Properties predicted by machine learning for real and hypothetical materials (not first-principles results).

ML-r2SCAN+U+rVV10 predicts that Cu6MnO8 (Fm-3m, No. 225) has a formation energy per atom of -0.9 eV/atom.